Mg3Sc6NiPt2 (P4/mmm) by ML-r²SCAN => spin-orbit-corrected cohesive energy E_coh 4.20 eV atom⁻¹
sodium trifluorozincate (I4/mcm, No. 140) by ML-r²SCAN => spin-orbit-corrected cohesive energy E_coh 3.78 eV atom⁻¹
Pd₃RhPt₄Y₂ (P-4m2, No. 115) by ML-r²SCAN => spin-orbit-corrected cohesive energy E_coh 5.31 eV atom⁻¹
PtPdHfZn (F-43m, No. 216) by ML-r²SCAN => spin-orbit-corrected cohesive energy E_coh 4.98 eV atom⁻¹
Ni₁₈Cr₆TlSb₂Cl₉ (P4/mmm, No. 123) by ML-r²SCAN => spin-orbit-corrected cohesive energy E_coh 3.83 eV atom⁻¹
Al₄Ga₅Zn₂ (P-1, No. 2) by ML-r²SCAN => spin-orbit-corrected cohesive energy E_coh 2.71 eV atom⁻¹
CrGeS6 (R-3m) by ML-r2SCAN+rVV10 => spin-orbit-corrected cohesive energy E_coh 3.52 eV atom⁻¹
Fe₃Te₂Ir₄ (C2/m, No. 12) by ML-r²SCAN => spin-orbit-corrected cohesive energy E_coh 4.81 eV atom⁻¹
Zr3Sc6Zn14Ru2Au13 (Immm) by ML-r²SCAN => spin-orbit-corrected cohesive energy E_coh 3.67 eV atom⁻¹
MnEuOTe₂ (C2/m, No. 12) by ML-r²SCAN => spin-orbit-corrected cohesive energy E_coh 4.06 eV atom⁻¹
In₉Ni₂Cs (P6/mmm, No. 191) by ML-r²SCAN => spin-orbit-corrected cohesive energy E_coh 2.70 eV atom⁻¹
Ga₄MnAs₄S (R3m, No. 160) by ML-r2SCAN+rVV10 => spin-orbit-corrected cohesive energy E_coh 3.56 eV atom⁻¹